Machine-learning estimates for known or invented materials:

With ML-r²SCAN+U, we obtain for a neutral vacant Zn site in ZnAs3O8 (space group Iba2, #45) (Zn-rich chemical potentials) a defect formation energy of 6.4 eV. Calculations on the Au2O3 (110) (Fdd2)/Cu3NbSe4 (100) (P-43m) heterojunction with ML-r²SCAN+rVV10 with HSE06 band edges yield a valence band offset (Au2O3 relative to Cu3NbSe4) of -0.3 eV. Calculations on InPO4 (space group I-4, #82) with ML-r²SCAN yield an electronic part of the relative permittivity (εel) of 2.5. Calculations on BaHf0.75Ge0.25O3/PbHfO3 on PrScO3(001) with an ML model of a dielectric-dependent hybrid+SOC (remark: this method failed a lab check) yield a valence band offset (BaHf0.75Ge0.25O3 relative to PbHfO3) of -1.1 eV. Calculations on Fd-3m ZnAl2O4(100) on I4/mmm K2HgO2(110) with ML-r²SCAN+rVV10 (remark: this method failed a lab check) yield a work of separation W_sep of 1.4 J m⁻². With ML-r²SCAN, we obtain for C12H8Cl3NO2S (space group P-1, #2) an electron effective mass m* of 7 m0. Calculations on VSn2PS8F2 (space group Pnma, #62) with ML-r²SCAN (remark: without LO-TO splitting) yield a top zone-centre optical mode of 680 cm-1. With ML-r²SCAN with hybrid band edges, we obtain for a-LuPO4 on GaN (remark: a learned potential made the glass; this method failed a lab check) a conduction band offset (LuPO4 relative to GaN) of 3.5 eV.